Surrogate-model predictions

At the surrogate r2SCAN+rVV10 level, LiF(100) [Fm3̄m] on ZnIn₂Se₄(100) [I4̄] shows a work of separation of 0.13 J/m^2.
According to surrogate r2SCAN+rVV10, PtCoO₂(0001) [R3̄m] on ThTe(110) [Pm3̄m] has a work of separation of 4.69 J/m^2.
According to surrogate r2SCAN+rVV10, P63/mmc Cr2AlC(10-10) on P4/nmm NaMgAs(101) (remark: this method failed a lab check: work of separation) has a work of separation of 1.04 J/m^2.
According to surrogate r2SCAN+rVV10, Im-3m Nb(110) on P63/mmc LaSeF(0001) (remark: this method failed a lab check: work of separation) has a work of separation of 0.99 J/m^2.